This document contains no calculations or measurements, only machine-learned estimates of what each named method would give. Some random noise has been added.

Note that the ML-predicted r2SCAN meta-GGA interface segregation energy (referenced to the dopant inside the semiconductor, negative if the best interface site attracts it) for one arsenic atom in place of a host Ge atom in the interfacial region of YSi/Ge (110) (remark: an idealized interface) is -1.4 eV.
System: a single magnesium atom replacing Ge at the interface of Ti2N on Ge (111) (remark: an idealized interface); functional: ML-predicted r2SCAN meta-GGA; interfacial segregation energy: -1.41 eV.
Within the ML-predicted r2SCAN meta-GGA approximation, the solute segregation energy (energy with the dopant at its preferred interface site less that with it in the semiconductor) for an interstitial boron atom at the plane of contact between Bi (arsenic type) and SiGe (100) (remark: an idealized interface) takes the value -2.2 eV.
At the ML-predicted r2SCAN meta-GGA level, the bulk-to-interface segregation energy for antimony substituting for Si located at the SiGe3 (001)/Hf0.7Ga0.3O1.85 boundary (remark: an idealized interface; a learned potential made the glass) is about -0.4 eV.
System: phosphorus substituting for Si at the interface that SiGe3 (001) forms with Tm0.7Al0.3O0.91N0.39 (remark: an idealized interface; a learned potential made the glass); functional: ML-predicted r2SCAN meta-GGA; bulk-to-interface segregation energy: about -0.80 eV.
Density functional theory with ML-predicted r2SCAN meta-GGA puts the interfacial dopant segregation energy for indium at a site normally held by Si where Ga0.9Al0.1O1.5 meets Si (100) (remark: an idealized interface; a learned potential made the glass) at about 0.2 eV.
For an interface between CaGe (CrB type) and SiGe (100) containing the Li_i defect (remark: an idealized interface), the ML-predicted r2SCAN meta-GGA solute segregation energy (energy with the dopant at its preferred interface site less that with it in the semiconductor) is about -0.5 eV.
What does ML-predicted r2SCAN meta-GGA give for the interface segregation energy of interstitial niobium at the plane of contact between Y5Ge3 and Si (100) (remark: an idealized interface)? about -1.8 eV.
Question: For a single vanadium interstitial sitting between the Ni2Ge (Co2Si type) film and the Si (110) surface (remark: an idealized interface), what is the segregation energy (negative when the best interface site is more stable than a site inside the semiconductor) in ML-predicted r2SCAN meta-GGA? Answer: -2.2 eV.
ML-predicted r2SCAN meta-GGA bulk-to-interface transfer energy (dopant energy at the best interface site minus that in the semiconductor) for silver at an interstitial site at the Si (100) face beneath a layer of SiO2 (remark: an idealized interface; a learned potential made the glass): -0.7 eV.
The ML-predicted r2SCAN meta-GGA dopant segregation energy for ErAs (rock salt) on Si (100) with one aluminum atom in place of a host Si atom at the interface (remark: an idealized interface) is about -1.2 eV.
